Estimates, from a fitted model

# ML-estimated band gap [eV]; ML-estimated static relative permittivity; ML-estimated volume per atom [Å³]; ML-estimated thermal conductivity [W m⁻¹ K⁻¹]; ML-estimated enthalpy of formation ΔH_f [eV/atom]
SrHo0.16Dy3.84Ti4O15, 3.68 67 11.94 1.81 -3.6
Fe$_{0.83}$Ga$_{0.17}$F$_3$, 3.92 7.8 12.72 3.96 -2.6
Rb$_2$SnO$_{0.3}$Cl$_{5.7}$, 3.77 6.9 28.6 0.69 -1.7
FeSbS$_2$O, 1.17 24.6 19.71 2.24 -0.73
KPrGe0.2Si0.8S4, 3.44 11.3 25.3 1.07 -1.6
CeRuS$_2$O (space group P4/nmm, tetragonal), 0.63 24.6 17.18 2.36 -1.9
RbNa$_{0.7}$Li$_{0.3}$Tb$_2$Se$_4$, 2.70 12.3 27.8 1.48 -1.9
Ga1.94Al0.06O3, 5.03 11.2 10.42 8.9 -2.3
Na$_5$Gd(WO$_4$)$_4$, 4.09 8.9 14.43 1.75 -2.5
SrHfGeO$_5$, 5.12 16.2 13.84 2.80 -3.1
CsTmSi$_{0.3}$Ge$_{0.7}$S$_4$, 3.22 10.2 26.7 0.92 -1.5
NaY(BrO$_3$)$_4$, 5.18 8.3 15.39 1.24 -0.66
KBi$_{0.9}$Sb$_{0.1}$Se$_2$, 0.88 39.7 30.2 0.65 -0.76
Na$_2$HgGe$_2$S$_6$ (space group Cc, monoclinic), 2.68 10.3 23.9 0.84 -0.70
KPrMn3HgTe9, 0.32 18.9 30.2 0.61 -0.66
Cd$_{0.86}$Sn$_{0.14}$Se, 1.74 13.9 27.4 1.14 -0.64